Approximate values from a learned model for known or invented materials (not simulated directly):

Cs2RbTl3Br6 (space group C2/m) was studied in ML-r2SCAN+rVV10, where its E_form equals -1.46 eV/atom.